Rough figures, taken from calculations and perturbed at random.

Question: For C on O's site next to Ga on Si's site in α-quartz SiO2 (P3221) (remark: C_O–Ga_Si(+1) has rearranged away from the named sites; C_O–Ga_Si can rearrange into a lower defect), what is the pairing energy (C_O^2+ + Ga_Si^- ⇌ (C_O-Ga_Si)^+, energy released on pairing) in approximate HSE06? Answer: about 4.2 eV.
For the pairing energy (Ge_Al^3- + Mg_Al^- ⇌ (Ge_Al-Mg_Al)^4-, energy released on pairing) for the germanium–magnesium complex (Ge_Al–Mg_Al) in sapphire (Al2O3) (remark: some electrons of Ge_Al–Mg_Al(-4) may be the host's own; some electrons of Ge_Al(-3) may be the host's own), the approximate HSE06 value is -0.9 eV.
For the hafnium–niobium complex (Hf_Zr–Nb_Zr) in monoclinic ZrO2, the pairing energy (Hf_Zr^0 + Nb_Zr^+ ⇌ (Hf_Zr-Nb_Zr)^+, energy released on pairing) at the approximate PBE0 level of theory is about 0.37 eV.
Density functional theory with approximate r²SCAN puts the pairing energy (Mg_Hf^0 + S_O^4+ ⇌ (Mg_Hf-S_O)^4+, energy released on pairing) for the magnesium–sulfur complex (Mg_Hf–S_O) in monoclinic HfO2 (P21/c, no. 14) (remark: Mg_Hf–S_O(+4) may not be converged) at about 4.2 eV.
The table lists the approximate HSE06 pairing energy (C_Si^0 + V_Si^0 ⇌ (C_Si-V_Si)^0, energy released on pairing) for the carbon–vacancy complex (C_Si–V_Si) in α-quartz SiO2 (remark: C_Si–v_Si(0) may not be converged; C_Si–v_Si can rearrange into a lower defect) as 0.47 eV.
The short answer is that the approximate PBE0 pairing energy (Y_Al^0 + V_N^+ ⇌ (Y_Al-V_N)^+, energy released on pairing) for the yttrium–vacancy complex (Y_Al–V_N) in wurtzite AlN (P63mc, no. 186) is about 0.9 eV.
For a system consisting of P on S's site next to P on S's site in 2H-MoS2 (P63/mmc) (remark: P_S–P_S(0) has its parts in two layers), the approximate HSE06 pairing energy (P_S^- + P_S^- + 2 h⁺ ⇌ (P_S-P_S)^0, energy released on pairing) is about 0.65 eV.
Applied to the magnesium–fluorine complex (Mg_Si–F_i) in low quartz (SiO2) (remark: Mg_Si–F_i(-3) may not be converged; Mg_Si–F_i can rearrange into a lower defect; F_i can rearrange into a lower defect), approximate HSE06 gives the pairing energy (Fermi energy at the conduction band edge, energy released on pairing) as about -1.2 eV.
Density functional theory with approximate r²SCAN puts the pairing energy (Ga_In^0 + N_O^2+ ⇌ (Ga_In-N_O)^2+, energy released on pairing) for the gallium–nitrogen complex (Ga_In–N_O) in bixbyite In2O3 (Ia-3, no. 206) at about 0.8 eV.
Within approximate PBE0, the pairing energy (Ca_La^0 + Ca_La^+ ⇌ (Ca_La-Ca_La)^+, energy released on pairing) for Ca on La's site next to Ca on La's site in rhombohedral LaAlO3 (R-3c) comes to about -0.2 eV.
The pairing energy (Fermi energy at the conduction band edge, energy released on pairing) obtained with approximate HSE06 for B on C's site next to O on C's site in 3C-SiC (F-43m) is about 1.1 eV.
System: the carbon–germanium complex (C_N–Ge_Ga) in wurtzite GaN; functional: approximate r²SCAN; pairing energy (C_N^0 + Ge_Ga^+ ⇌ (C_N-Ge_Ga)^+, energy released on pairing): about 0.2 eV.
The approximate PBE0 prediction for the pairing energy (Si_Hf^2- + Ta_Hf^0 ⇌ (Si_Hf-Ta_Hf)^2-, energy released on pairing) of the silicon–tantalum complex (Si_Hf–Ta_Hf) in baddeleyite-type HfO2 (remark: some electrons of Si_Hf–Ta_Hf(-2) may be the host's own; some electrons of Si_Hf(-2) may be the host's own) is 0.42 eV.
If you need the pairing energy (V_Te^0 + H_i^- ⇌ (V_Te-H_i)^-, energy released on pairing) for the vacancy–hydrogen complex (V_Te–H_i) in cubic ZnTe (remark: the host may rearrange around v_Te–H_i(-1); v_Te–H_i can rearrange into a lower defect; v_Te can rearrange into a lower defect), approximate HSE06 gives about 1.33 eV.
For the nitrogen–vacancy complex (N_O–V_In) in InGaZnO4 (P2/m, no. 10, atomically ordered alloy) (remark: N_O–v_In(+4) may not be converged; N_O(+4) may not be converged; the host may rearrange around v_In(0)), approximate HSE06 gives the pairing energy (N_O^4+ + V_In^0 ⇌ (N_O-V_In)^4+, energy released on pairing) as 5.40 eV.
Based on approximate PBE0, the pairing energy (V_Si^- + H_i^+ ⇌ (V_Si-H_i)^0, energy released on pairing) for the vacancy–hydrogen complex (V_Si–H_i) in alpha-quartz SiO2 (P3221, no. 154) is estimated at about 4.0 eV.
